Estimated by a model fitted to DFT

Formula	Space group	System	Functional	Remark	Result
m-ZrO2	-	C–vacancy defect pair (C_Zr–Va_O)	estimated DFT-HSE06	shallow levels aren't counted	E(-/2-) - E_VBM 4.17 eV
Si	-	Al–Sc defect pair (Al_Si–Sc_Si)	ML-predicted DFT-HSE06	-	E_bind (positive if bound) for Al_Si (q = -1) + Sc_Si (q = +1) -> (Al_Si-Sc_Si) (q = 0) 1.18 eV
InP	-	interstitial Ge diffusion, neutral charge state	ML-DFT-r2SCAN	-	migration barrier 0.82 eV
ordered Hf0.5Zr0.5O2	#7	Re–S defect pair (Re_Hf–S_O), atomically ordered alloy	estimated DFT-HSE06	-	E_bind (positive if bound) for Re_Hf (q = +3) + S_O (q = +2) -> (Re_Hf-S_O) (q = +5) -0.33 eV
m-HfO2	-	B–Ni defect pair (B_Hf–Ni_Hf)	estimated DFT-HSE06	shallow levels aren't counted	E_CBM - E(0/-) 4.42 eV
β-Ga2O3	#12	Cl–Cu defect pair (Cl_O–Cu_Ga)	ML-DFT-HSE06	-	E_bind (positive if bound) for Cl_O (q = +1) + Cu_Ga (q = -2) -> (Cl_O-Cu_Ga) (q = -1) 1.66 eV
BeO	P63mc	Ti migration by the interstitial mechanism, wurtzite, charge +2	ML-predicted DFT-r2SCAN	-	migration barrier 1.54 eV
bixbyite In2O3	#206	O–Cr defect pair (O_In–Cr_i)	ML-estimated DFT-HSE06	-	E_bind (positive if bound) for O_In (q = -1) + Cr_i (q = +1) -> (O_In-Cr_i) (q = 0) 2.93 eV
ZnO	-	Li–Cl defect pair (Li_Zn–Cl_i)	estimated DFT-HSE06	-	E_bind (positive if bound) for neutral pair from neutral constituents 3.54 eV
3C-SiC	#216	Co–vacancy defect pair (Co_C–Va_Si)	ML-estimated DFT-HSE06	-	E_bind (positive if bound) for neutral pair from neutral constituents 4.76 eV
GaAs	-	B–Cr defect pair (B_Ga–Cr_i)	surrogate DFT-HSE06	shallow levels aren't counted	E_CBM - E(+/0) 0.39 eV
GaN	-	Ca–Y defect pair (Ca_Ga–Y_Ga)	estimated DFT-HSE06	-	E_bind (positive if bound) for neutral pair from neutral constituents -0.01 eV
2H-MoS2	#194	Ga–Ga defect pair (Ga_Mo–Ga_Mo)	ML-estimated DFT-HSE06	-	E_bind (positive if bound) for E_F = E_v + E_g/2 -0.18 eV
AlN	-	As–Be defect pair (As_N–Be_Al)	estimated DFT-HSE06	shallow levels aren't counted	E(4+/3+) - E_VBM 0.25 eV
alpha-quartz SiO2	#154	C–Fe defect pair (C_Si–Fe_Si)	ML-estimated DFT-HSE06	shallow levels aren't counted	E(2+/+) - E_VBM 0.07 eV
ZnGaInO4	#10	Be–Fe defect pair (Be_Zn–Fe_i), atomically ordered alloy	ML-predicted DFT-HSE06	shallow levels aren't counted	E(3+/2+) - E_VBM 0.85 eV
beta-Si3N4	P63/m	S on N's site next to a vacancy of N	surrogate DFT-HSE06	shallow levels aren't counted	E_CBM - E(2+/0) 3.78 eV
rutile SnO2	#136	Ga–Mg defect pair (Ga_Sn–Mg_Sn)	ML-predicted DFT-HSE06	shallow levels aren't counted	E(2-/3-) - E_VBM 2.02 eV
corundum (Al2O3)	-	Si–Cu defect pair (Si_Al–Cu_i)	ML-estimated DFT-HSE06	-	E_bind (positive if bound) for p-type limit, E_F = E_v -1.03 eV
GaP	-	Al–C defect pair (Al_Ga–C_P)	surrogate DFT-HSE06	-	E_bind (positive if bound) for p-type limit, E_F = E_v 0.05 eV
diamond (C)	-	Sn–K defect pair (Sn_C–K_i)	ML-estimated DFT-HSE06	-	E_bind (positive if bound) for E_F = E_v + E_g/2 -0.07 eV
Cu2O	Pn-3m	Hf on Cu's site next to interstitial Cl	ML-DFT-HSE06	-	E_bind (positive if bound) for Hf_Cu (q = +1) + Cl_i (q = -1) -> (Hf_Cu-Cl_i) (q = 0) 1.07 eV
zinc-blende Si0.5Ge0.5	#216	Al–P defect pair (Al_Si–P_Si), atomically ordered alloy	estimated DFT-HSE06	-	E_bind (positive if bound) for E_F = E_v + E_g/2 0.31 eV
tetragonal GeO2	-	Mg–Si defect pair (Mg_Ge–Si_Ge)	ML-estimated DFT-HSE06	-	E_bind (positive if bound) for Mg_Ge (q = -1) + Si_Ge (q = 0) -> (Mg_Ge-Si_Ge) (q = -1) 0.28 eV